The numbers that follow are not calculations or measurements: all are machine-learned estimates of what the specified method would give. Some random noise has been added.

Our ML-predicted HSE estimate of the interstitial-to-cluster binding energy for the cobalt interstitial added to the Se2V cluster in germanium (remark: all defects neutral) is 2.7 eV.
ML-predicted r²SCAN segregation energy per dopant atom for the Zr_i defect at an interface site in the PdGa/Si(110) stack (remark: an idealized interface): -2.3 eV.
Our ML-predicted r²SCAN estimate of the bulk-to-interface segregation energy for one titanium atom in an interstitial position at the plane of contact between YSb and Ge(001) (remark: an idealized interface) is -1.67 eV.
The ML-predicted HSE data give the binding energy of the added interstitial for the complex formed when an interstitial chlorine atom joins a dopant-vacancy complex of composition In4V in diamond-cubic Ge (Fd-3m) (remark: all defects neutral) as 3.73 eV.
The predicted dopant segregation energy for a single iron interstitial at the LaCu<sub>2</sub> (relaxed from COD 1524225)/Si(111) interface (remark: an idealized interface), using ML-predicted r²SCAN, is -1.8 eV.
Applied to an O atom occupying a N lattice site adjacent to a Ga atom occupying a B lattice site in h-BN, ML-predicted HSE gives the binding energy (positive if they attract) (between neutral defects) as about 2.2 eV.
If you need the segregation energy for a single nitrogen atom replacing Ge in the interfacial region of Y<sub>3</sub>Si<sub>5</sub> (AlB2 type with ordered vacancies)/Ge(110) (remark: an idealized interface), ML-predicted r²SCAN gives -3.9 eV.
Based on ML-predicted r²SCAN, the segregation energy (minimum dopant energy over interface sites minus its energy within the semiconductor) for tin on a host lattice site at the plane of contact between Mg and Si(001) (remark: an idealized interface) is estimated at -0.36 eV.
We consider an interface between Mg and Si(001) containing the C_Si substitutional defect (remark: an idealized interface), for which the ML-predicted r²SCAN interface segregation energy (referenced to the dopant inside the semiconductor, negative if the best interface site attracts it) is about -0.12 eV.
